Estimates, from a fitted model

For each compound: ML-estimated thermal conductivity λ [W/m·K]; ML-estimated enthalpy of formation [eV per atom]; ML-estimated Debye temperature [K]
Hg0.96Cd0.04ZnTe2, 1.07 -0.36 170
Ge0.91Sn0.09, 7.0 0.00 330
Mg2Ge0.5Si0.5, 4.09 -0.30 520
CuCo0.39Sn1.61S4, 1.08 -0.52 290
GaAs0.92P0.08, 15.1 -0.42 350
Mn2Si, 9.2 -0.33 550
K3Bi7S12, 0.82 -0.60 180
LiBrO3, 1.43 -0.74 320
magnesium germanium phosphide, 21.5 -0.41 400
Fe1.9Cd0.1GeO4, 3.73 -1.71 470
Cr0.5CuSn1.5S4, 1.08 -0.57 280
Sc3Te2Se2, 6.3 -1.64 260
Cu3NbS3.97Se0.03, 3.92 -0.71 290
SrAl1.95Ga0.05Te4, 1.04 -1.01 190
YbS3Sb, 1.02 -1.20 230
InNd3O6, 3.56 -3.28 370
CdGaAsSe, 5.3 -0.54 250
CdAg2SnSe4, 0.80 -0.38 170
CuZrN2, 12.0 -0.94 460
Zr0.83Ti0.17CoSn, 3.58 -0.53 350
CaBe2Sb2 (P-3m1, no. 164), 7.5 -0.43 320
SmAu3Br12, 0.466 -0.65 110
KAg5Se3 (P4_2/mnm, no. 136), 0.247 -0.37 160
LuScO3, 3.33 -3.91 490
Ag3NbS3.71Se0.29, 0.71 -0.52 180
Ag2Sn0.1Ge0.9S3, 0.256 -0.31 210
NaBi0.73Lu0.27F4, 0.97 -2.93 290
CrYHO5, 2.77 -2.34 410
LiY0.3Lu0.7F4, 3.88 -4.03 370
La3Dy4P3O18, 2.34 -3.62 420
TaCs3Se4 (P-43m, no. 215), 0.69 -1.33 110
K9BiTe6, 0.65 -1.03 150